A fitted model's guesses for real and hypothetical materials (not first-principles results):

With ML-r2SCAN+rVV10 with HSE06 band edges, we obtain for La on Bi's site in Bi2TeS2 in R3m (remark: further charges may be stable) a transition level above valence band (+1/0) of 0.03 eV.

Calculations on Al_C in tetraboron carbide (B4C) in R-3m with ML-r2SCAN with HSE06 band edges (remark: further charges may be stable) yield a transition level above valence band (+1/0) of 1.15 eV.

Calculations on Mg_i in BaMg5Bi4 in P-3m1 with ML-DFT-HSE06 (remark: further charges may be stable) yield a transition level above valence band (+1/0) of 0.56 eV.

Calculations on W_Sb in CuSbS3 in R-3 with ML-DD-RSH-CAM (remark: further charges may be stable) yield a transition level above valence band (+1/0) of 0.65 eV.

With ML-r2SCAN with HSE06 band edges, we obtain for Se_As in Be2SnGeAs4 in I-4 (remark: further charges may be stable) a transition level above valence band (+1/0) of 0.98 eV.

With ML-DD-RSH-CAM, we obtain for Sr_Ag in silver pyrotungstate (Ag2W2O7) in P-1 (remark: further charges may be stable) a transition level above valence band (+1/0) of 3.14 eV.

With ML-DFT-HSE06, we obtain for V_P in iridium diphosphide (IrP2) in P2_1/c (remark: further charges may be stable) a transition level above valence band (+1/0) of 0.61 eV.

Calculations on V_O in Sr2Ca2Zn2Se3O3 in P-1 with ML-DD-RSH-CAM (remark: further charges may be stable) yield a transition level above valence band (+1/0) of 2.40 eV.

Calculations on Sb_Sn in Mg2SnGeP4 in I-4 with ML-r2SCAN with HSE06 band edges (remark: further charges may be stable) yield a transition level above valence band (+1/0) of 1.64 eV.

With ML-DD-RSH-CAM, we obtain for Zr_Y in Y3GaS6 in Cmc2_1 (remark: further charges may be stable) a transition level above valence band (+1/0) of 2.84 eV.

With ML-DFT-HSE06, we obtain for Sr_i in SrSc2Te4 in Pnma (remark: further charges may be stable) a transition level above valence band (+1/0) of 1.09 eV.

Calculations on H_i in Zn14InGa3O20 in Cmc2_1 with ML-DFT-HSE06 (remark: further charges may be stable) yield a transition level above valence band (+1/0) of 2.75 eV.

Calculations on Br_O in zinc antimonate (ZnSb2O6) in P4_2/mnm with ML-r2SCAN with HSE06 band edges (remark: further charges may be stable) yield a transition level above valence band (+1/0) of 2.75 eV.

With ML-DFT-HSE06, we obtain for Cd on Y's site in Y2Ge2O7 in Fd-3m (remark: further charges may be stable) a transition level above valence band (+1/0) of 0.24 eV.

With ML-r2SCAN with HSE06 band edges, we obtain for Nb_Cs in Cs8(NO2)(N3)7 in P4_2cm (remark: further charges may be stable) a transition level above valence band (+1/0) of 2.72 eV.

With ML-r2SCAN with HSE06 band edges, we obtain for O_i in Eu4OBr6 in P6_3mc (remark: further charges may be stable) a transition level above valence band (+1/0) of 0.60 eV.

With ML-r2SCAN with HSE06 band edges, we obtain for Al_Zn in ZnAlAsS in R3m (remark: further charges may be stable) a transition level above valence band (+1/0) of 2.25 eV.

With ML-r2SCAN+rVV10 with HSE06 band edges, we obtain for F_S in In2AsS2 in C2/m (remark: further charges may be stable) a transition level above valence band (+1/0) of 1.00 eV.

With ML-DFT-HSE06, we obtain for C_N in CsAl(NH2)4 in P4/n (remark: further charges may be stable) a transition level above valence band (+1/0) of 2.16 eV.

Calculations on O on N's site in Zr3N4 in I-43d with ML-r2SCAN with HSE06 band edges (remark: further charges may be stable) yield a transition level above valence band (+1/0) of 1.54 eV.

Calculations on H_i in indium(III) phosphate (InPO4) in Cmcm with ML-DFT-HSE06 (remark: further charges may be stable) yield a transition level above valence band (+1/0) of 4.08 eV.

With ML-r2SCAN with HSE06 band edges, we obtain for Cs vacancy in Cs3KSrRuF9 in P21/c (remark: further charges may be stable) a transition level above valence band (+1/0) of 0.48 eV.

With ML-DFT-HSE06, we obtain for Pr on Zn's site in Bi2ZnS4 in C2/m (remark: further charges may be stable; 4f levels left out) a transition level above valence band (+1/0) of 1.85 eV.

Calculations on Y vacancy in Y4Nd2O9 in P21/c with ML-r2SCAN with HSE06 band edges (remark: further charges may be stable; 4f levels left out) yield a transition level above valence band (+1/0) of 1.24 eV.

Calculations on V_Si in BeSiAsP in I2_12_12_1 with ML-DFT-HSE06 (remark: further charges may be stable) yield a transition level above valence band (+1/0) of 0.63 eV.

Calculations on Cr_Mg in Mg2Si2AsP3 in C2 with ML-r2SCAN with HSE06 band edges (remark: further charges may be stable) yield a transition level above valence band (+1/0) of 0.57 eV.

Calculations on F_Se in RbSe2InS4 in I-42m with ML-DD-RSH-CAM (remark: further charges may be stable) yield a transition level above valence band (+1/0) of 1.16 eV.

With ML-DFT-HSE06, we obtain for interstitial S in SrCa2S3 in P-3m1 (remark: further charges may be stable) a transition level above valence band (+1/0) of 0.32 eV.

With ML-r2SCAN+rVV10 with HSE06 band edges, we obtain for P_Se in bismuth triselenide (Bi2Se3) in C2/m (remark: further charges may be stable) a transition level above valence band (+1/0) of 0.33 eV.

Calculations on La on Ba's site in BaPt2S3 in P41212 with ML-r2SCAN with HSE06 band edges (remark: further charges may be stable) yield a transition level above valence band (+1/0) of 2.05 eV.

Calculations on V_O in Ga2HfO5 in Cmc2_1 with ML-r2SCAN with HSE06 band edges (remark: further charges may be stable) yield a transition level above valence band (+1/0) of 3.60 eV.

Calculations on V_Mg in BaMg(SO4)2 in R-3 with ML-r2SCAN with HSE06 band edges (remark: further charges may be stable) yield a transition level above valence band (+1/0) of 0.80 eV.